## Ba3Pd4Ge4 [Pbcn]
ML-r2SCAN meta-GGA results
resistivity times mean free path along worst axis: 61 ×10⁻¹⁶ Ω m²

## As2Fe6Ga3Ge [I4/mmm, #139]
ML-r2SCAN meta-GGA results
resistivity times mean free path along worst axis: 46.7 ×10⁻¹⁶ Ω m²

## GeMnRu6 [P-6m2, #187]
ML-r2SCAN meta-GGA results
resistivity times mean free path along worst axis: 16.7 ×10⁻¹⁶ Ω m²

## Ni2NP [P21/c]
ML-r2SCAN meta-GGA results
resistivity times mean free path along worst axis: 35.5 ×10⁻¹⁶ Ω m²

## ClCu3Si2 [C2/m, #12]
ML-r2SCAN meta-GGA results
resistivity times mean free path along worst axis: 67 ×10⁻¹⁶ Ω m²

## Ca2CrO6Rh [P21/c, #14]
ML-r2SCAN+U results
resistivity times mean free path along worst axis: 53 ×10⁻¹⁶ Ω m²

## AgAuZn2 [P4/mmm, #123]
ML-r2SCAN meta-GGA results
resistivity times mean free path along worst axis: 9.0 ×10⁻¹⁶ Ω m²

## CuNi3V [C2/m, #12]
ML-r2SCAN meta-GGA results
resistivity times mean free path along worst axis: 21.7 ×10⁻¹⁶ Ω m²